Calculated results with some random noise added

We ran approximate hybrid DFT (HSE06) on C on N's site next to Sc on Ga's site in wurtzite GaN in P63mc and found that its pair binding energy for neutral defects (energy cost of separating the pair) is 0.22 eV.
When the complex formed by substitutional Ca on the Zr site and a H interstitial defect in monoclinic ZrO2 is calculated with approximate hybrid DFT (HSE06), the (3−/−) thermodynamic transition level below the conduction band edge is 1.15 eV.